Rough figures, taken from calculations and perturbed at random

| compound | symmetry | case | method | remark | result |
|---|---|---|---|---|---|
| Al2O3 | R-3c | Br migration by the interstitial mechanism, corundum, charge +1 | approximate r2SCAN | - | three-dimensional migration energy 1.37 eV |
| monoclinic hafnium oxide | - | S-Lu pair (S_O–Lu_Hf) | approximate HSE06 | a level of Lu_Hf–S_O may be missing | E_b for neutral defects (positive means attraction) 1.14 eV |
| monoclinic gallium oxide | - | Ti-S pair (Ti_Ga–S_O) | approximate HSE06 | - | (0/+1) level relative to the valence band maximum 3.53 eV |